{"compound": "monoclinic In4Ag2Pt3", "space_group": "C2/m", "system": "(131) surface plane", "method": "an ML model of the study of adsorption in HSE06+D4 (starting from r²SCAN+rVV10's structures)", "S adsorption energy (HSE06+D4) [eV]": -0.96}
{"compound": "rhombohedral MgBi2Se4", "space_group": "R-3m", "method": "ML-DFT-HSE06", "high-frequency dielectric constant": 11.1}
{"compound": "In0.75Ga0.25As/In0.0625Al0.6875Ga0.25Sb on GaSb(110)", "method": "ML-HSE06 with spin–orbit coupling", "remark": "this method failed a lab check", "conduction band lineup (In0.0625Al0.6875Ga0.25Sb measured from In0.75Ga0.25As) [eV]": 1.47}
{"compound": "sodium fluoride (100) on Sr4As2O (001), fit 2", "method": "ML-r²SCAN+rVV10", "remark": "this method failed a lab check", "work per unit area to separate the interface into two free surfaces [J m-2]": 0.42}
{"compound": "Si2FeAsO8", "space_group": "P-4", "method": "ML-DFT-r2SCAN", "remark": "without LO-TO splitting", "highest Γ-point phonon frequency [cm^-1]": 1112}
{"compound": "stack with a mixed oxide of germanium (75%) and vanadium (25%) between amorphous SiO2 and amorphous HfO2", "method": "ML-DFT-r2SCAN", "remark": "a learned potential made the glass; this method failed a lab check; the HfO2 is largely crystalline", "ΔVth [V]": -0.131}
{"compound": "Ag2TiF6", "space_group": "P-31m", "system": "(10-12) surface, from the bulk band edges", "method": "ML-DFT-r2SCAN", "E_vac − E_VBM [eV]": 7.19}
{"compound": "Ag(111) on La2SiO5(100) (X1 oxyorthosilicate structure)", "method": "ML-r²SCAN+rVV10", "remark": "this method failed a lab check", "reversible work per unit area to separate the interface into two free surfaces [J m-2]": 0.73}